Surrogate-model predictions

With estimated r2SCAN+rVV10, we obtain for hexagonal Ti2InN(0001) deposited on hexagonal Na3As(0001) (remark: this method failed a lab check: work of separation) a work of interfacial separation of 1.21 J m-2.
With estimated r2SCAN+rVV10, we obtain for Pm-3m ScRh3(100) on Fd-3m SrPd2(111) a work of interfacial separation of 2.62 J m-2.
With estimated r2SCAN+rVV10, we obtain for hexagonal Co(0001) deposited on trigonal Ag2BaS2(0001) (remark: this method failed a lab check: work of separation) a work of interfacial separation of 1.09 J m-2.
Calculations on rhombohedral HgIn(01-12) deposited on monoclinic MoO2(10-1) with estimated r2SCAN+rVV10 yield a work of interfacial separation of 0.9 J m-2.